Neural-network predictions for materials that may not exist (not simulated directly):

Ca₂C₂H (C2/c, no. 15) / ML-r²SCAN / ε2^inter(1 eV): 9.7
AgIn2SbCl6 (R3) / ML-r²SCAN+rVV10 shifted to the HSE06 gap / E_onset (direct absorption, α = 1/μm): 3.24 eV
FrAgPuS₃ (Cmcm, no. 63) / ML-r²SCAN+rVV10 / energy separation to the next conduction band of the same spin: 0.01 eV
Bi₃Ni₂O₇ (Cm, no. 8) / ML-r²SCAN+U / width of the magnon spectrum: 75 meV
Ca₃Tc₄Sb₄ (I4/mmm, no. 139) / ML-r²SCAN / ε2^inter(5 eV): 8.49
Ba2CdNb2O8 (P21/c) / ML-HSE06 / index of refraction: 1.93
Sc₂ZrTa₃N₆ (C2/m, no. 12) / ML-r²SCAN / dielectric loss factor ε″ at 633 nm wavelength: 10.7
La₂Mn₂O₃S₂ (I4/mmm, no. 139), T = 300 K / ML-r²SCAN / 4ph percentage of the scattering rate of heat-carrying modes: 18.7
Na₂MnCu₂MoS₇O₈ (P1̄, no. 2) / ML-r²SCAN+U / total magnetic moment per atom: 0.001 Bohr magnetons per atom
Y₅Al₁₅Ag (P3̄m1, no. 164) / ML-r²SCAN / ε2^inter(1.5 eV): 35.1
amorphous Co₇₉P₁₇Mo₄ alloy / ML-r²SCAN (remark: a learned potential made the glass) / bond length (mean): 2.499 Å
Nb₃TeRu₅Rh₃O₂₄ (P3̄1c, no. 163) / ML-r²SCAN / maximum local spin magnetic moment μ_spin within a sphere: 1.06 Bohr magnetons
Ti₂NiScMg₂Al₂ (F4̄3m, no. 216) / ML-r²SCAN / dielectric loss factor ε″ at 633 nm wavelength: 19.5
BaLi2O3S (Imm2) / ML-r²SCAN / max. piezo charge constant d (shear mode): 13.4 pC/N
NaLiV₂O₆ (C2/c, no. 15) / ML-r²SCAN / energy offset of the second conduction band from the first: 0.01 eV
Sr₆Sc₆Mn₃Cu₂₃Ge₁₂Pd₉ (P4̄m2, no. 115) / ML-r²SCAN / log-log slope of magnetic moment versus volume: 0.36
VRuAu (P4/nmm, no. 129) / ML-r²SCAN / ħω_p,min: 2.52 eV
Y₁₈Si₃Ge₆Sb₃Te₇S₉ (Pm, no. 6) / ML-r²SCAN+rVV10 / elastic stiffness constant C33: 113 GPa
GaCu₈Ni₈Rh (R3̄, no. 148) / ML-r²SCAN / solar absorptance αs (opaque): 32.1 %
Y₂Nb₃Zn₃TcRu (R3̄m, no. 166) / ML-r²SCAN / worst-axis resistivity scaling figure of merit ρ0 × λ: 29.2 ×10⁻¹⁶ Ω m²
Zr₆MoNi (I4/mmm, no. 139) / ML-r²SCAN / ε2^inter(2 eV): 24.5
Sr₂MgB₆O₁₂ (R3̄, no. 148) / ML-r²SCAN / hole density-of-states effective mass: 9.2 mₑ
Fe2S3 (Pbcn) / ML-r²SCAN+U+rVV10 / ferromagnetic stabilization energy relative to the lowest competing magnetic order: -264 meV per magnetic atom
cobalt metaborate (C2/c, no. 15) / ML-r²SCAN+U and HSE06 / integrated intensity of the strongest infrared absorption band: 1570 km/mol
Pd₈Ge₂As (C2/m, no. 12) / ML-r²SCAN / absorption cross section per particle volume (C_abs/V) for a small sphere immersed in water, 700 to 1350 nm: 5.86 μm²/μm³
C₁₁H₁₇N₃O₃ (Pc, no. 7) / ML-r²SCAN+rVV10 / spin-orbit-corrected formation energy per atom: -0.25 eV per atom
AsAu₂C₉Se (P6/mmm, no. 191) / ML-r²SCAN / elastic stiffness constant C12: 85 GPa
tetragonal TiSb₂(110) deposited on tetragonal PbClF(001) / ML-r²SCAN+rVV10 / shortest interfacial contact distance: 2.55 Å
ZnBe₄O₅ (Cmc2₁, no. 36) / ML-r²SCAN with spin–orbit coupling / r2SCAN Eg w/ SOC: 5.48 eV
CuMg2F6 (Pnnm) / ML-r²SCAN+U / Js: 0.129 T
NiFeBi₃ (C2/m, no. 12) / ML-r²SCAN / first (lowest) plasmon energy: 15.3 eV
Sc2Sb2Se3S3 (Pnma) / ML-r²SCAN+rVV10 and r²SCAN / e⁻ polaron binding energy: 38 meV